Surrogate-model predictions for possibly hypothetical materials (not calculations)

When a Bi(0001) coating on ilmenite-type MgTiO₃(10−14) is calculated with ML-r2SCAN+rVV10 (remark: this method failed a lab check), the work of separation (WoS) is 0.3 J/m2.
We ran ML-r2SCAN+rVV10 on an Ag(111) coating on orthorhombic perovskite-type CaZrO₃(001) (remark: this method failed a lab check) and found that its work of separation (WoS) is 0.8 J/m2.
When Sn(100) on Zr-ended SrZrO3(010) (orthorhombic perovskite structure) is calculated with ML-r2SCAN+rVV10 (remark: this method failed a lab check), the work of separation (WoS) is 0.7 J/m2.
We ran ML-r2SCAN+rVV10 on a Ca(001) coating on bixbyite-type Sc₂O₃(110) (remark: this method failed a lab check) and found that its work of separation (WoS) is 1.1 J/m2.
We ran ML-r2SCAN+rVV10 on a Sr(001) coating on tugarinovite-type MoO₂(010) (remark: this method failed a lab check) and found that its work of separation (WoS) is 2.1 J/m2.
We ran ML-r2SCAN+rVV10 on CuAu(101) on Li3PO4(010) (lithiophosphate structure) (remark: this method failed a lab check) and found that its work of separation (WoS) is 0.6 J/m2.
We ran ML-r2SCAN+rVV10 on Be(0001) on TiO2(001) (brookite structure) (remark: this method failed a lab check) and found that its work of separation (WoS) is 1.1 J/m2.
When a La(111) coating on ZrO₂(110) (polar orthorhombic hafnia type) is calculated with ML-r2SCAN+rVV10 (remark: this method failed a lab check), the work of separation (WoS) is 1.9 J/m2.
We ran ML-r2SCAN+rVV10 on an Ir(001) coating on orthorhombic perovskite-type YAlO₃(010) (remark: this method failed a lab check) and found that its work of separation (WoS) is 2.3 J/m2.
When an Al₃Sc(111) coating on ZrO₂(210) (polar orthorhombic hafnia type) is calculated with ML-r2SCAN+rVV10 (remark: this method failed a lab check), the work of separation (WoS) is 1.3 J/m2.
We ran ML-r2SCAN+rVV10 on an AgMg(110) coating on N-terminated TaN(10−12) (tungsten carbide type) (remark: this method failed a lab check) and found that its work of separation (WoS) is 1.7 J/m2.
We ran ML-r2SCAN+rVV10 on a Bi(0001) coating on lithium niobate-type LiTaO₃(10−10) (remark: this method failed a lab check) and found that its work of separation (WoS) is 0.3 J/m2.
When a Fe(110) coating on Si₃N₄(10−10) (α-silicon nitride type) is calculated with ML-r2SCAN+rVV10 (remark: this method failed a lab check), the work of separation (WoS) is 3.0 J/m2.
We ran ML-r2SCAN+rVV10 on a Ca(001) coating on S-terminated 211 MAX-type Ti₂SC(0001) (remark: this method failed a lab check) and found that its work of separation (WoS) is 2.3 J/m2.
We ran ML-r2SCAN+rVV10 on a Nb(110) coating on CrB-type TaB(101) (remark: this method failed a lab check) and found that its work of separation (WoS) is 4.6 J/m2.
We ran ML-r2SCAN+rVV10 on an In(101) coating on N-terminated δ-MoN-type MoN(11−20) (remark: this method failed a lab check) and found that its work of separation (WoS) is 0.8 J/m2.